Formula	Space group	Case	Theory	Remark	Result
a-SiO2/(Ga,P)Ox/a-HfO2 (Ga:P = 50:50 in the interlayer)	-	-	ML-r²SCAN	a learned potential made the glass; this method failed a lab check; the HfO2 is largely crystalline	Vth shift -0.156 V
ZrLaSbO6	P312	-	ML-HSE06	-	predicted bandgap 5.15 eV
SnCoNb half-Heusler	-	-	ML-r²SCAN	-	shear modulus of elasticity 89 GPa
Sr on H-terminated diamond(001)	-	-	ML-r²SCAN with HSE06 band edges	this method failed a lab check	ΦBn 3.45 eV
amorphous Al2O3-ZrO2-La2O3-SrO (39.7 mol% ZrO2, 13.2 mol% SrO and 7.4 mol% La2O3, balance Al2O3)	-	-	ML-r²SCAN+rVV10	a learned potential made the glass	Young's modulus (Y) 117 GPa
AcY7O12	I212121	Ac and Y on each other's sites, charge: 0	ML-r²SCAN	-	formation energy of a pair of neighbouring anti-site defects -0.05 eV
Hf4TiAl12Ni6 intermetallic	P6422	-	ML-r²SCAN	-	free-carrier plasma frequency 2.21 eV
HfPt3 on top of AlN (10-10)	-	-	ML-r²SCAN with HSE06 band edges	this method failed a lab check	ΦBn 2.96 eV
amorphous As51Sn49 oxide	-	-	ML-r²SCAN+rVV10	a learned potential made the glass	Young's modulus (Y) 75 GPa
Ag3NSeO3	R3c	As on N's site	ML-r²SCAN with HSE06 band edges	further charges may be stable	charge-state transition level (+/0) referenced to the VBM 0.74 eV
CsRbPaTaW2O12	P31c	-	ML-r²SCAN	-	isotopically pure average lattice thermal conductivity at 300 K (r2SCAN, BTE) 1.03 W/m·K
LaPtZn2 intermetallic	Cmcm	(1 0 1) face	ML-r²SCAN	-	electron work function 3.45 eV
P63/mmc Mg (0001) contact on Pmn21 Cu2HgSiS4 (010)	-	-	ML-r²SCAN+rVV10 with HSE06 band edges	this method failed a lab check	ΦBn 0.31 eV
La5In3S12 (lanthanum indium sulfide)	Fdd2	-	ML-r²SCAN and HSE06	-	static dielectric constant 16.8
LaSiBO5	P31	Zr on La's site	ML-HSE06	further charges may be stable	charge-state transition level (0/−) referenced to the VBM 6.31 eV
ordered KHg0.5Cd0.5Br3	R3	-	ML-r²SCAN+rVV10	-	effective mass of holes 1.54 m0